{"formula": "Ru3Cr/a-ZrO2 interface", "xc": "ML-r2SCAN meta-GGA", "remark": "a learned potential made the glass; this method failed a lab check", "Φm,eff [eV]": 4.35}
{"formula": "Ba2SrTeO6", "sg": "C2/m", "case": "neutral Ba monovacancy, in the barium-rich limit", "xc": "ML-r2SCAN meta-GGA", "E_form [eV]": 9.53}
{"formula": "ZrTiAgRhO6", "sg": "R3", "xc": "ML-DD-r2SCANH with spin-orbit coupling", "estimated band gap Eg [eV]": 3.04}
{"formula": "F-43m ZnS(100) on Fm-3m SrSe(100)", "xc": "ML-r2SCAN+rVV10", "remark": "this method failed a lab check", "ideal work of separation [J m⁻²]": 0.71}
{"formula": "Tl (10-10)/ML WSSe (Se side down) contact", "xc": "ML-r2SCAN+rVV10", "work of adhesion W_adh for rigid separation [J m⁻²]": 0.37}
{"formula": "LiCaPO4", "sg": "P-1", "case": "at a temperature of 300 K", "xc": "ML-r2SCAN+U", "isotopically pure κph [W/m-K]": 3.9}
{"formula": "a-Zr0.6N0.4O1.8/ML WS2", "xc": "ML-r2SCAN with hybrid band edges", "remark": "a learned potential made the glass; this method failed a lab check", "CBO (Zr0.6N0.4O1.8 − WS2) [eV]": 0.71}
{"formula": "SrMoO4 (112)/CaO2 (001) heterointerface, fit 2", "xc": "ML-r2SCAN+rVV10 with HSE06 band edges", "VBO (SrMoO4 − CaO2) [eV]": -1.57}
{"formula": "amorphous (La2O3)0.724(HfO2)0.172(BaO)0.103", "xc": "ML-r2SCAN with HSE06's shift", "remark": "a learned potential made the glass; this method failed a lab check", "estimated optical band gap (Tauc) [eV]": 4.91}
{"formula": "PrGa3(InO3)4", "sg": "R32", "xc": "ML-HSE06 hybrid DFT", "remark": "4f levels left out", "estimated band gap Eg [eV]": 3.60}
{"formula": "Cr3IrO4", "sg": "Cmmm", "xc": "ML-r2SCAN meta-GGA", "shear modulus G [GPa]": 88}
{"formula": "Ba2Ti2Nb3VO14", "sg": "C2", "xc": "ML-r2SCAN+U and PBEsol+U", "clamped-ion dielectric permittivity ε(∞)": 6.15}
{"formula": "WC (10-10) deposited on BaAgSb (0001)", "xc": "ML-r2SCAN+rVV10 with HSE06 band edges", "remark": "this method failed a lab check", "n-SBH [eV]": 0.84}
{"formula": "Sc2Pt on GaN(0001)", "xc": "ML-r2SCAN meta-GGA", "areal energy density of the interface [J m⁻²]": -0.64}
{"formula": "amorphous (SiO2)0.516(Al2O3)0.176(GeO2)0.226(B2O3)0.082", "xc": "ML-r2SCAN meta-GGA", "remark": "a learned potential made the glass", "low-frequency dielectric constant": 4.99}
{"formula": "TaSi2 (0001) covered by VB (111)", "xc": "ML-r2SCAN+rVV10", "remark": "this method failed a lab check", "ideal work of separation [J m⁻²]": 4.97}
{"formula": "SrAg2Al2 (1 0 0) surface", "sg": "P4/nmm", "xc": "ML-r2SCAN meta-GGA", "E_surf [J m⁻²]": 0.92}
{"formula": "Cs2HfF6 (0001) surface", "sg": "P-3m1", "case": "from the bulk band edges", "xc": "ML-r2SCAN meta-GGA", "ionization energy [eV]": 8.39}
{"formula": "NbGe64Pd5Au5", "sg": "P1", "xc": "ML-r2SCAN meta-GGA", "plasma energy [eV]": 1.62}
{"formula": "LaWMoSi2C", "sg": "Pmmm", "case": "(010) surface", "xc": "ML-r2SCAN meta-GGA", "work function φ [eV]": 3.45}
{"formula": "TlHg3F7", "sg": "C2/m", "xc": "ML-r2SCAN meta-GGA", "formation energy [eV atom⁻¹]": -1.64}
{"formula": "junction between ZnCdSe (37.5% Zn) and AlGaP (87.5% Al), pseudomorphic on InP(001)", "xc": "ML-HSE06 with spin–orbit coupling", "remark": "this method failed a lab check", "CBO (Al0.875Ga0.125P − Zn0.375Cd0.625Se) [eV]": 0.26}
{"formula": "Li24Si12AsN23", "sg": "P31m", "case": "neutral N monovacancy, in the nitrogen-rich limit", "xc": "ML-r2SCAN meta-GGA", "E_form [eV]": 4.46}
{"formula": "TiSN2", "sg": "P4/mmm", "case": "(Ti_S + S_Ti) defect complex, charge: 0", "xc": "ML-r2SCAN meta-GGA", "energy required to interchange two atoms on nearby lattice sites [eV]": 2.09}